Estimated by a model fitted to DFT

crystal & symmetry & case & method & result \\
\hline
wurtzite GaN & P63mc & C on N's site next to Mo on Ga's site & ML-estimated HSE06 & binding energy for all-neutral constituents 2.73 eV \\
4H-SiC & P63mc & As on Si's site next to O on Si's site & ML-estimated HSE06 & pair binding energy (As_Si(+1) + O_Si(+2) → As_Si–O_Si(+3)) -0.73 eV \\